Estimated by a model fitted to DFT

compound	symmetry	system	method	remark	result
4H-carborundum	-	In-Al pair (In_Si–Al_C)	ML-estimated HSE	shallow levels aren't counted	transition level below conduction band (+2/+1) 2.91 eV
monoclinic hafnium dioxide	-	Cr-Si pair (Cr_i–Si_Hf)	estimated HSE	shallow levels aren't counted	transition level below conduction band (+4/+3) 4.37 eV
β-Ga2O3	C2/m	Mg on Ga's site next to interstitial F	ML-estimated HSE	shallow levels aren't counted	transition level below conduction band (-1/-2) 2.31 eV
alpha-aluminium oxide	-	Mg-Li pair (Mg_Al–Li_Al)	ML-predicted HSE	shallow levels aren't counted	transition level below conduction band (+2/+1) 8.01 eV